Neural-network predictions for real and hypothetical materials:

Calculations on CaRu2Si2(103) (space group P4/nmm, #129) with ML-r2SCAN yield a vacuum work function of 4.11 eV. Calculations on Ac3BiTeS2 (space group Cm, #8) (temperature: 300 K) with ML-r2SCAN+rVV10 yield an isotope-pure lattice thermal conductivity (LTC) of 2.47 W m-1 K-1. Calculations on Cs6Sr5MgSi2Ge3O19 (space group P21/c, #14) with ML-r2SCAN yield an ε_∞ of 2.98. With ML-r2SCAN, we obtain for a-Al0.4Hf0.37Si0.16In0.07O1.765 (remark: a learned potential made the glass) a dielectric constant κ (static) of 11.7. With ML-r2SCANh, we obtain for NiSn(BO3)2 (space group R-3, #148) a static relative permittivity of 8.1. Calculations on VPd6Sb (space group P4/mmm, #123) with ML-r2SCAN yield a ΔH_f of -0.32 eV atom⁻¹. With ML-DD-RSH-CAM, we obtain for In incorporated on the Se sublattice in ordered Bi2Se1.5S1.5 (space group Pmc21, #26) (remark: further charges may be stable) a (+/0) donor level above the valence band of 1.41 eV. With ML-r2SCAN, we obtain for Nd3FeGaSe7(11-20) (space group P63, #173) an E_surf of 0.65 J/m2. Calculations on CoPdGe6 (space group Pn-3, #201) with ML-r2SCAN+rVV10 yield a K_0 of 110 GPa. With ML-r2SCAN+rVV10, we obtain for the (01-12) surface of K3AuS2 (space group R-3c) an ionization energy of 3.32 eV. With ML-r2SCAN, we obtain for Si and Co on each other's sites in Co3Si5 (space group Cmcm) (charge: 0) an E_f (close antisite pair) of 2.83 eV. With ML-r2SCAN+D3, we obtain for a-As12Ga23Se28Te37 (remark: a learned potential made the glass) a formation energy of -0.21 eV atom⁻¹. Calculations on Li3PaO4 (space group I-4) with ML-r2SCANh yield an ε_∞ of 3.55. With ML-r2SCAN+rVV10, we obtain for a neutral Se vacancy in HgCdSSe (space group R3m, #160) (Se-rich growth conditions) a ΔE_f of 1.67 eV. Calculations on a-Bi0.66Al0.34OxNy (N/(N+O) = 0.4) with an ML model of a learned potential yield a ρ of 5.27 g/cm3. Calculations on Na2GeTe2Se(100) (space group Cmc21, #36) with ML-r2SCAN+rVV10 yield an ionization energy of 5.01 eV. With ML-r2SCAN, we obtain for a neutral K vacancy in KBeCl2F (space group Pnma, #62) (K-rich growth conditions) a ΔE_f of 6.66 eV. Calculations on tetragonal Ga2AsP(100) [zincblende (110)] covered by tetragonal FePt(001) with ML-r2SCAN+rVV10 (remark: this method failed a lab check) yield an ideal work of separation of 2.68 J/m2. With ML-r2SCAN, we obtain for Sc3RuC4 on a Si(111) substrate, with S segregation an interface energy per unit area of -0.23 J/m2. Calculations on Sr8B12O25 (space group Amm2, #38) with ML-r2SCAN+rVV10 yield a K_0 of 88 GPa. With ML-r2SCAN with HSE06 band edges, we obtain for S incorporated on the F sublattice in Ag3Zn2F7 (space group I4/mmm, #139) (at the defect's most favorable μ limit) (remark: further charges may be stable) a midgap formation energy of 2.64 eV. With an ML model of a learned potential, we obtain for amorphous Si25Ge17As4Te54 a ρ of 4.56 g/cm3. With ML-r2SCAN, we obtain for Rb2Ti2O5 (space group P4/nmm) an ε_∞ of 3.49. With ML-r2SCAN, we obtain for ScIr3(110) (space group Pm-3m, #221) an E_surf of 2.48 J/m2.